# Surrogate-model predictions for possibly hypothetical materials (not calculations)

cubic Ga5SrSb3 (100) surface (#215) by ML-r2SCAN+rVV10 => electron work function 3.93 eV
orthorhombic CoBaC (#62) by ML-hybrid DFT (HSE06) => estimated energy band gap 0.00 eV